Estimated by a model fitted to DFT

Pnma Sb2Se3(100) on P-4m2 InGaP2(100) [zincblende (110)] by ML-estimated r2SCAN+rVV10 → work of separation (WoS) 0.39 J/m2
Ca(111)/ilmenite-structured ZnTiO3(10−14) interface by ML-estimated r2SCAN+rVV10 (remark: this method failed a lab check: a work of adhesion's change between two substrates) → interfacial cleavage energy 1.87 J/m2
K2PtCl4(001)/SrZrN2(10-14) interface by ML-estimated r2SCAN+rVV10 → work of separation (WoS) 0.54 J/m2
MgCu2(110)/cubic CuI(110) interface by ML-estimated r2SCAN+rVV10 (remark: this method failed a lab check: work of separation) → work of separation (WoS) 1.28 J/m2
P6422 TaSi2(10-10) on Fm-3m CaTe(100) by ML-estimated r2SCAN+rVV10 (remark: this method failed a lab check: work of separation) → work of separation (WoS) 1.04 J/m2
InP(111)B/MgI2(0001) interface by ML-estimated r2SCAN+rVV10 → work of separation (WoS) 0.2 J/m2
Pb(111)/wolframite-structured ZnWO4(010) interface by ML-estimated r2SCAN+rVV10 (remark: this method failed a lab check: a work of adhesion's change between two substrates) → interfacial cleavage energy 0.47 J/m2
RuAl(110)/fluorite-structured BaF2(110) interface by ML-estimated r2SCAN+rVV10 (remark: this method failed a lab check: a work of adhesion's change between two substrates) → interfacial cleavage energy 0.41 J/m2
P63mc AlN(10-10) on R-3 CrCl3(0001) by ML-estimated r2SCAN+rVV10 → work of separation (WoS) 0.36 J/m2
KF(100)/MgSiN2(100) interface by ML-estimated r2SCAN+rVV10 → work of separation (WoS) 0.88 J/m2
R-3c GaF3(01-12) on I-42m Zr3GeO8(001) by ML-estimated r2SCAN+rVV10 → work of separation (WoS) 1.46 J/m2
V3Ge(110)/MnPt(101) interface by ML-estimated r2SCAN+rVV10 → work of separation (WoS) 4.31 J/m2